Sr₂Tl₇At in P2₁/m, No. 11 was studied in ML-r2SCAN+rVV10 and r2SCAN, where its band strength A of the most intense IR absorption equals 292 km/mol. K₈Tl₃MgNbO₃F₁₂ in I4mm, No. 107 was studied in ML-r2SCAN, where its band strength A of the most intense IR absorption equals 2162 km/mol. Within ML-r2SCAN, Zn2NbO(PO4)2F in P21 is found to have a band strength A of the most intense IR absorption of 2333 km/mol. Within ML-r2SCAN and HSE06, Gd₃Pr₅O₁₂ in Ia3̄d, No. 230 is found to have a band strength A of the most intense IR absorption of 4424 km/mol.